Neural-network predictions for real and hypothetical materials (not simulated directly):

With ML-HSE06, we obtain for a (11-20) slab of RbCd(CO₃)F (#188) (from the bulk band edges) an E_vac − E_VBM of 7.10 eV.
Calculations on I-42d ZnGeAs2(100) on P42/nmc HfO2(001) with ML-r2SCAN+rVV10 with HSE06 band edges yield a valence band offset (film relative to the substrate) of 4.47 eV.
Calculations on a-B-Al-Si-Zn-O (cation ratio B:Al:Si:Zn = 44:33:13:10) with ML-r2SCAN+rVV10 (remark: a learned potential made the glass) yield a formation energy per atom of -2.73 eV per atom.
Calculations on NaCu₃VS₄ (#10) with ML-r2SCAN yield a predicted E_gap of 0.00 eV.